Estimates, from a fitted model

# ML-estimated bandgap [eV]; ML-estimated formation enthalpy [eV/atom]
Li2La2ZnSiO7 is 5.4 -3.06
Lu0.89Ho0.11VTe4 is 0.21 -0.78
Li0.5Zn0.5Ga1.3Ge0.7N3 is 3.2 -0.57
Zn0.96Be0.04GeN2 is 3.2 -0.43
BeGa2O4 is 5.6 -2.52
Fe0.76Mg0.24Sb2O4 is 2.0 -1.59
Na3AgRuO4 is 1.2 -1.33
MnTl6Te4 is 0.57 -0.34
Cs2AgBi0.4Ce0.6Br6 is 2.3 -1.61
BaNd2CoSe5 is 1.1 -1.78
K4ReBr8 is 2.1 -1.47
Mg2Ta0.3Nb0.7H7O8 is 4.5 -1.85
CsTa3S2O12 (P-3m1) is 3.9 -2.39
RbCd(LaO2)3 is 4.2 -3.01
In0.9Hg0.1Sb2Se4Br is 1.4 -0.42
Ga0.95Al0.05N is 3.4 -0.77
Rb3Cr2In3S12 (P21/c) is 1.6 -0.92
Zn5In2Se8 is 2.1 -0.78
Rb2Be3Sn2S8 is 3.0 -1.03
ScAgSe2 is 1.3 -1.24
ordered K0.5Na0.5Cl (Cmcm) is 8.2 -2.19
Hf0.8928Zr0.0372Se2 is 1.1 -1.47
CoSbSe (Pbca) is 0.39 -0.35
CoTaS3 is 0.37 -0.89